Estimates, from a fitted model

Columns: ML-estimated resistivity [μΩ cm]; ML-estimated Debye characteristic temperature [K]; ML-estimated room-temperature thermal conductivity [W/(m K)]
Li0.05Pt0.95: 14 250 54
SmSePb: 120 180 7.2
samarium iridium sulfide Sm8Ir2S: 230 180 0.79
Sr-Tb-Cu-Bi compound Sr3TbCu3Bi4: 71 190 5.6
hafnium zirconium carbide Hf0.92Zr0.08C: 37 570 32
DyCr4Ge2: 200 380 3.6
ZrSiGe: 44 480 23
vanadium nitride VN2: 58 860 34
rhenium mercury oxide Re2Hg2O7: 390 290 3.1
Eu-Pr-In compound Eu0.94Pr0.06In2: 120 200 2.0
La-Pr compound LaPr: 75 150 11
Sr3Cu0.92Ge0.08N0.9: 80 220 5.7
samarium nickel yttrium germanide Sm2NiY4Ge2: 180 250 1.7
AlNa2Pb: 220 200 1.3
Zn-Bi compound Zn3Bi2: 410 160 1.8
Fe6Si2Co: 53 470 19
CoLaSbO: 190 300 6.5
zirconium tin sulfide ZrSnS: 46 360 20
Sr-Rh-Sn compound SrRh2Sn: 31 250 27
Pr-Tl compound PrTl: 53 150 15
cerium neodymium indium oxide Ce2.76Nd0.24InO0.87: 73 210 6.4
Dy3SnN: 58 300 15